Values estimated by a neural network for materials that may not exist:

ML-r2SCAN+rVV10 with HSE06 band edges run on C2/m In2Si2O7(110) on I-42d SiO2(101) finished: ΔE_v (film relative to the substrate) = 0.1 eV
ML-r2SCAN+U run on KNaMnO2 (No. 66) finished: average electron effective mass = 0.4 m_e
ML-r2SCAN+rVV10 with HSE06 band edges run on Pnma PtSi(011) contact to P-3m1 AgScSe2(0001) (remark: this method failed a lab check) finished: n-type barrier height = 0.7 eV
ML-DFT (PBEsol) run on Pr4Sn3Ge4Sb (No. 63) finished: intrinsic resistivity at 300 K = 34 uOhm cm
ML-r2SCAN+rVV10 run on CeRe3Te4Cl2 (No. 2) finished: valence-band hole effective mass = 2.9 m_e
ML-DFT (r2SCAN) run on Ba4In3Ga3Ag8Ge2 (Pm) finished: E_form = -0.3 eV atom⁻¹
ML-r2SCAN+rVV10 with HSE06 band edges run on PtSe2 monolayer contacted by NbN(100) (remark: this method failed a lab check) finished: n-type barrier height = 0.7 eV
ML-r2SCAN+rVV10 run on Cu(111) on IrSi(010) (MnP structure) (remark: this method failed a lab check) finished: ideal work of separation (W_sep) = 3.5 J/m^2